Please note that all values here are machine-learned estimates of the indicated method's results, not actual calculations or measurements. Some random noise has been added.

Here the interface segregation energy (referenced to the dopant inside the semiconductor, negative if the best interface site attracts it) for tin occupying one Si site at the interface between Zn and Si(111) (remark: an idealized interface) is given by ML-r2SCAN as about -0.37 eV.
The pairing energy (neutral pair from neutral constituents, isolated defects minus complex) obtained with ML-HSE06 for a pair made of C at a substitutional site and Ru in an interstitial position in germanium is 0.6 eV.
This section concerns interstitial Au next to interstitial Na in monoclinic HfO2 (P21/c), whose binding energy (positive if they attract) (between neutral defects) in ML-HSE06 is about 3.2 eV.
For the interstitial binding energy (relative to the existing neutral cluster and a distant neutral interstitial, positive if bound) of the complex formed when a single silver interstitial joins a vacancy whose nearest neighbours include four S in diamond cubic Si (Fd-3m), ML-HSE06 yields 1.74 eV.
Question: For the 1NN complex of the Zn_W substitutional defect with an adsorbed gold atom in 1L-WS2, what is the defect-pair binding energy (all species neutral, positive for attraction) in ML-HSE06? Answer: 1.4 eV.
For the B_{Ge}–Cu_{Si} pair in zinc-blende SiGe (an ordered alloy), the pairing energy (neutral defects, positive if bound) expected from ML-HSE06 is 0.40 eV.
The short answer is that the ML-r2SCAN interface segregation energy (lowest-energy interface site minus semiconductor bulk site) for copper at an interstitial site placed at the a-Mg0.8Al0.2O1.1-on-Si(001) interface (remark: an idealized interface; a learned potential made the glass) is -0.1 eV.
System: cobalt at an interstitial site at the boundary between Ge(111) and a film of TaPd3 (remark: an idealized interface); functional: ML-r2SCAN; segregation energy (best interface site versus semiconductor bulk, negative values favour pile-up): about -2.28 eV.
For NiAl(110) bonded to CoSi2(111) with 5.1 oxygen atoms per square nanometre in between (remark: not checked against measurements), the relaxed adhesion energy (work per area to split the interface, minimized over which surface keeps the impurity) at the ML-r2SCAN level of theory is about 1.5 J m-2.
In the case of a single boron atom replacing Ge at the interface of Ge(001) with an overlayer of Rh (fcc) (remark: an idealized interface), the segregation energy (dopant energy at the best interface site minus that inside the semiconductor) from ML-r2SCAN is -0.8 eV.
The ML-HSE06 value of the binding energy (positive if they attract) (between neutral defects) for interstitial Ag next to interstitial H in zinc-blende AlAs (F-43m) is about 0.9 eV.
Using ML-r2SCAN, we find that the best-site segregation energy (interface minus semiconductor interior) for one zirconium atom in an interstitial position at the interface between YZn3 and Si(110) (remark: an idealized interface) is about -2.4 eV.
